Approximate values from a learned model for real and hypothetical materials:

[ML-r²SCAN] a-W66Ti30Cu4 (at.%) (remark: a learned potential made the glass): formation energy = 0.29 eV/atom
[ML-r2SCAN with HSE06 band edges] rhombohedral InGaO3 (indium gallium oxide) [R-3c], Hg dopant on a Ga site (Hg_{Ga}), in the growth limit that most favours this defect (remark: further charges may be stable): formation energy with Fermi level in mid gap = 2.70 eV
[ML-r2SCAN with HSE06 band edges] Hf4CuSi4/AlGaN2 (000-1) Schottky junction (remark: this method failed a lab check): electron barrier = 1.60 eV
[ML-r2SCAN+U and HSE06] orthorhombic SrAl2PtWO9 [C222]: static dielectric constant = 12.3